Neural-network predictions for known or invented materials (not simulated directly):

compound & space group & theory & SOC-corrected formation energy [eV per atom] \\
\hline
Cu4LaAs2 & R-3m, rhombohedral & ML-r²SCAN & -0.49 \\
ZnRu3Ba2Sb4 & P-4m2, tetragonal & ML-r²SCAN & -0.45 \\
NbTlCs2O4 & Imm2, orthorhombic & ML-r²SCAN & -2.17 \\
antimony sulfobromide (SbSBr) & P3m1, trigonal & ML-r2SCAN+rVV10 & -0.44 \\
Sr4Zn3Si4Pd7Pt2 & P-6m2 & ML-r²SCAN & -0.74 \\
Hf2Zr2CrAs8Pt3 & C2/m & ML-r²SCAN & -0.78 \\
SnRb4CsP3 & P21/c, monoclinic & ML-r2SCAN+rVV10 & -0.50 \\
Bi2Sn4P & R-3m, rhombohedral & ML-r2SCAN+rVV10 & 0.05 \\
Cu2RuTi & P4/mmm, tetragonal & ML-r²SCAN & -0.24 \\
Ta2Hf2C3 & C2/m & ML-r²SCAN & -0.87 \\
NiRuSb & Pnma & ML-r²SCAN & -0.04 \\
Nb3Pt5 & P4/mmm & ML-r²SCAN & -0.67 \\
GeCo2Te4 & Cmcm, orthorhombic & ML-r2SCAN+rVV10 & -0.04 \\
Ni2FeGd & Cm, monoclinic & ML-r²SCAN & -0.22 \\
Ca6Mg5Zn & P63 & ML-r²SCAN & -0.09 \\
Rh4CuBa2P3 & P-4m2, tetragonal & ML-r²SCAN & -0.81 \\
Ag2CsICl2 & P21/m, monoclinic & ML-r2SCAN+rVV10 & -1.08 \\
ScZn2LiTe4 & I-42m, tetragonal & ML-r2SCAN+rVV10 & -0.81 \\
MnNa4I6F & F-43m, cubic & ML-r2SCAN+U+rVV10 & -1.31 \\
LaBa2F2 & I4/mmm, tetragonal & ML-r²SCAN & -2.40 \\
OsKOTeCl5 & P-4m2, tetragonal & ML-r2SCAN+rVV10 & -1.11 \\
AlCo2Sc6 & Immm, orthorhombic & ML-r²SCAN & -0.24 \\
K2TlScF6 & R3 & ML-r2SCAN+rVV10 & -3.31 \\
In3SbAu4Se4 & I-42m & ML-r²SCAN & -0.29 \\